Machine-learning estimates for known or invented materials (not first-principles results)

Ba6Sr9In6Pt4Au10 in C2/m by ML-DFT (r2SCAN) → volume-specific absorption cross-section σ_abs/V of a small sphere in H₂O (700–1350 nm) 7.07 μm²/μm³
Sr5LaZn6 in Cmmm by ML-DFT (r2SCAN) → volume-specific absorption cross-section σ_abs/V of a small sphere in H₂O (700–1350 nm) 6.89 μm²/μm³
Y2Mn3Ni in R-3m by ML-DFT (r2SCAN) → volume-specific absorption cross-section σ_abs/V of a small sphere in H₂O (700–1350 nm) 5.43 μm²/μm³
Ga2In in Pnma by ML-DFT (r2SCAN) → volume-specific absorption cross-section σ_abs/V of a small sphere in H₂O (700–1350 nm) 1.08 μm²/μm³
Ta3Mn2 in P4/mmm by ML-DFT (r2SCAN) → volume-specific absorption cross-section σ_abs/V of a small sphere in H₂O (700–1350 nm) 3.27 μm²/μm³
Pd2Pt5Se2S8 in F-43m by ML-DFT (r2SCAN) → volume-specific absorption cross-section σ_abs/V of a small sphere in H₂O (700–1350 nm) 3.08 μm²/μm³
Ra2TiRuO6 in P4/mmm by ML-DFT (r2SCAN) → volume-specific absorption cross-section σ_abs/V of a small sphere in H₂O (700–1350 nm) 3.12 μm²/μm³
Pd2SiSe6 in C2/m by ML-r2SCAN+rVV10 → volume-specific absorption cross-section σ_abs/V of a small sphere in H₂O (700–1350 nm) 3.39 μm²/μm³
HfAg4In4 in P42/nmc by ML-DFT (r2SCAN) → volume-specific absorption cross-section σ_abs/V of a small sphere in H₂O (700–1350 nm) 3.34 μm²/μm³
FePd3Bi2 in C2/m by ML-DFT (r2SCAN) → volume-specific absorption cross-section σ_abs/V of a small sphere in H₂O (700–1350 nm) 4.08 μm²/μm³
La4Te2S3 in Cmce by ML-r2SCAN+rVV10 → volume-specific absorption cross-section σ_abs/V of a small sphere in H₂O (700–1350 nm) 12.1 μm²/μm³
La5Au2As in Pbam by ML-r2SCAN+rVV10 → volume-specific absorption cross-section σ_abs/V of a small sphere in H₂O (700–1350 nm) 5.75 μm²/μm³
Pt21InCo20 in Pm-3m by ML-DFT (r2SCAN) → volume-specific absorption cross-section σ_abs/V of a small sphere in H₂O (700–1350 nm) 3.94 μm²/μm³
Hf4Sn5Al2 in P2/m by ML-DFT (r2SCAN) → volume-specific absorption cross-section σ_abs/V of a small sphere in H₂O (700–1350 nm) 4.08 μm²/μm³
Zr3ZnN2 in P63/mmc by ML-DFT (r2SCAN) → volume-specific absorption cross-section σ_abs/V of a small sphere in H₂O (700–1350 nm) 4.49 μm²/μm³
CrAg3 in I4/mmm by ML-DFT (r2SCAN) → volume-specific absorption cross-section σ_abs/V of a small sphere in H₂O (700–1350 nm) 4.04 μm²/μm³
Sr2Ca6IrFe in Fm-3m by ML-DFT (r2SCAN) → volume-specific absorption cross-section σ_abs/V of a small sphere in H₂O (700–1350 nm) 8.59 μm²/μm³
YSc4InGa5Pt8 in P3m1 by ML-DFT (r2SCAN) → volume-specific absorption cross-section σ_abs/V of a small sphere in H₂O (700–1350 nm) 6.85 μm²/μm³
SrNiPd6 in P4/mmm by ML-DFT (r2SCAN) → volume-specific absorption cross-section σ_abs/V of a small sphere in H₂O (700–1350 nm) 4.77 μm²/μm³
Sc8Al8IrRh3 in C2/m by ML-DFT (r2SCAN) → volume-specific absorption cross-section σ_abs/V of a small sphere in H₂O (700–1350 nm) 5.44 μm²/μm³
Ni4InSi in Pmc21 by ML-DFT (r2SCAN) → volume-specific absorption cross-section σ_abs/V of a small sphere in H₂O (700–1350 nm) 4.64 μm²/μm³
TiTaW14 in Cmmm by ML-DFT (r2SCAN) → volume-specific absorption cross-section σ_abs/V of a small sphere in H₂O (700–1350 nm) 4.19 μm²/μm³
Ca2CuN2 in I4/mmm by ML-DFT (r2SCAN) → volume-specific absorption cross-section σ_abs/V of a small sphere in H₂O (700–1350 nm) 12.1 μm²/μm³
Ba6Al2InSi3 in P21/m by ML-DFT (r2SCAN) → volume-specific absorption cross-section σ_abs/V of a small sphere in H₂O (700–1350 nm) 5.42 μm²/μm³